Mn3V2O8 (Immm), O vacancy
functional: ML-DFT-HSE06
remark: further charges may be stable
(0/+) level relative to the valence band maximum: 2.1 eV

a-Zr₀.₅₅Ba₀.₂₄La₀.₂₁O₀.₆₆₂N₀.₆₆₂
functional: ML-DFT-r2SCAN
remark: a learned potential made the glass
zero-frequency dielectric constant: 23